These calculated values have been blurred a little, so none is exact

Crystal & Space group & System & Functional & Remark & Result \\
\hline
cubic Sc2O3 & Ia-3 & F on O's site next to a vacancy of O & approximate HSE06 & - & (2+/+) double donor level above the valence band 4.39 eV \\
cubic boron nitride & F-43m, no. 216 & vacancy–O defect pair (V$_{N}$–O$_{N}$) & approximate HSE06 & O_N–v_N can rearrange into a lower defect & (2+/0) transition level above the valence band 3.05 eV \\
zinc(II) oxide & - & vacancy–Ag defect pair (V$_{Zn}$–Ag$_{Zn}$) & approximate HSE06 & - & (+/0) donor level above the valence band 0.16 eV \\
gallium(III) arsenide & - & O at the As position (O$_{As}$) & approximate HSE06 & the host may rearrange around O_As(-1) & (+/−) transition level above the valence band 1.35 eV \\
α-Al2O3 & R-3c & C on Al's site next to N on O's site & approximate HSE06 & C_Al–N_O(-4) has rearranged away from the named sites; C_Al–N_O(-4) may not be converged; C_Al–N_O(-6) can rearrange into a lower defect; C_Al–N_O(-6) has rearranged away from the named sites; some electrons of C_Al–N_O(-6) may be the host's own; C_Al–N_O(-6) may not be converged; the host may rearrange around C_Al–N_O(-6); the host may rearrange around C_Al–N_O(-4) & (4−/6−) transition level above the valence band 7.79 eV \\
HfZrO4 & Pc & Ga on Hf's site next to La on Hf's site, an ordered alloy & approximate HSE06 & the host may rearrange around Ga_Hf–La_Hf(+1); a lower state of Ga_Hf–La_Hf(+1) may be missing; the host may rearrange around Ga_Hf–La_Hf(0) & (+/0) donor level above the valence band 0.41 eV \\
monoclinic hafnia & P2$_1$/c, no. 14 & Ti–C defect pair (Ti$_{Hf}$–C$_{O}$) & approximate HSE06 & C_O–Ti_Hf(+6) may not be converged & (6+/4+) transition level above the valence band 2.06 eV \\
molybdenite (molybdenum disulphide) & P6$_3$/mmc, no. 194 & H–vacancy defect pair (H$_{i}$–V$_{Mo}$) & approximate HSE06 & v_Mo–H_i(-3) may not be converged & (2−/3−) triple acceptor level above the valence band 0.98 eV \\
2H-tungsten disulphide & P6$_3$/mmc, no. 194 & Cl–Cl defect pair (Cl$_{S}$–Cl$_{S}$) & approximate HSE06 & Cl_S–Cl_S(+2) has its parts in two layers & (2+/+) double donor level above the valence band 0.53 eV \\
wurtzite BeO & P63mc & vacancy of O next to a vacancy of O & approximate HSE06 & - & (2+/+) double donor level above the valence band 4.36 eV \\
zircon-type ZrSiO$_4$ & - & La–Al defect pair (La$_{Zr}$–Al$_{Si}$) & approximate HSE06 & - & (−/2−) double acceptor level above the valence band 1.15 eV \\
rutile GeO2 & P42/mnm & As on Ge's site next to F on O's site & approximate HSE06 & - & (2+/0) transition level above the valence band 2.75 eV \\
alpha-quartz SiO2 & P3221 & Ga on Si's site & approximate HSE06 & - & (+/0) donor level above the valence band 0.27 eV \\
InGaZnO4 & P2/m & Ga on Zn's site next to N on O's site, an ordered alloy & approximate HSE06 & Ga_Zn–N_O(+4) may not be converged & (4+/+) transition level above the valence band 0.59 eV \\
monoclinic zirconium dioxide & P2$_1$/c, no. 14 & Sr–Ge defect pair (Sr$_{Zr}$–Ge$_{Zr}$) & approximate HSE06 & the host may rearrange around Ge_Zr–Sr_Zr(+1); a lower state of Ge_Zr–Sr_Zr(+1) may be missing; the host may rearrange around Ge_Zr–Sr_Zr(0) & (+/0) donor level above the valence band 0.51 eV \\
α-calcium fluoride & - & H–vacancy defect pair (H$_{i}$–V$_{Ca}$) & approximate HSE06 & v_Ca–H_i(-3) may not be converged & (−/3−) transition level above the valence band 7.62 eV \\
beta-Ga2O3 & C2/m & Be on Ga's site next to Li on Ga's site & approximate HSE06 & the host may rearrange around Be_Ga–Li_Ga(+2); the host may rearrange around Be_Ga–Li_Ga(+1) & (2+/+) double donor level above the valence band 0.78 eV \\
gallium(III) nitride & - & F–Mn defect pair (F$_{i}$–Mn$_{Ga}$) & approximate HSE06 & Mn_Ga–F_i can rearrange into a lower defect & (0/−) acceptor level above the valence band 0.68 eV \\
4H-silicon carbide & - & vacancy–Sc defect pair (V$_{C}$–Sc$_{Si}$) & approximate HSE06 & - & (0/−) acceptor level above the valence band 1.8 eV \\
cuprite (copper(I) oxide) & - & Mg at the Cu position (Mg$_{Cu}$) & approximate HSE06 & the host may rearrange around Mg_Cu(-1) & (0/−) acceptor level above the valence band 1.88 eV \\
diamond cubic Si & Fd-3m & Se on Si's site next to Zn on Si's site & approximate HSE06 & - & (+/0) donor level above the valence band -0.29 eV \\
germanium & - & Si-vacancy complex (V$_{Ge}$–Si$_{Ge}$) & approximate HSE06 & Si_Ge–v_Ge(-4) is lower with its parts further apart; at or just beyond a band edge in HSE06 & (3−/4−) transition level above the valence band 0.99 eV \\
aluminum nitride & - & vacancy–Sc defect pair (V$_{N}$–Sc$_{Al}$) & approximate HSE06 & - & (−/2−) double acceptor level above the valence band 5.29 eV \\
cubic diamond (carbon) & - & Si–Al defect pair (Si$_{C}$–Al$_{C}$) & approximate HSE06 & - & (−/3−) transition level above the valence band 5.11 eV \\
zinc-blende Si$_{0.5}$Ge$_{0.5}$ & - & germanium divacancy (V$_{Ge}$–V$_{Ge}$), ordered alloy phase & approximate HSE06 & v_Ge–v_Ge(0) can rearrange into a lower defect; v_Ge–v_Ge(-1) can rearrange into a lower defect & (0/−) acceptor level above the valence band 0.43 eV \\
zinc-blende InP & F-43m & P on In's site next to S on P's site & approximate HSE06 & at or just beyond a band edge in HSE06 & (2+/+) double donor level above the valence band -0.35 eV \\
bixbyite yttria & - & vacancy–F defect pair (V$_{Y}$–F$_{O}$) & approximate HSE06 & at or just beyond a band edge in HSE06 & (2−/4−) transition level above the valence band 6.26 eV \\
rutile SnO2 & P42/mnm & N on O's site next to interstitial H & approximate HSE06 & - & (+/0) donor level above the valence band 0.3 eV \\
hexagonal lanthana & - & Si–Ge defect pair (Si$_{La}$–Ge$_{La}$) & approximate HSE06 & - & (2+/0) transition level above the valence band 2.68 eV \\
rutile titania & P4$_2$/mnm, no. 136 & titanium–oxygen divacancy (V$_{Ti}$–V$_{O}$) & approximate HSE06 & sensitive to the host's soft mode; the host may rearrange around v_O–v_Ti(+1) & (+/2−) transition level above the valence band 1.5 eV \\
tetragonal hafnium orthosilicate & I4$_1$/amd, no. 141 & N–Al defect pair (N$_{O}$–Al$_{Si}$) & approximate HSE06 & - & (−/2−) double acceptor level above the valence band 3.25 eV \\
MgO & Fm-3m & Na on Mg's site next to a vacancy of O & approximate HSE06 & - & (+/0) donor level above the valence band 3.02 eV \\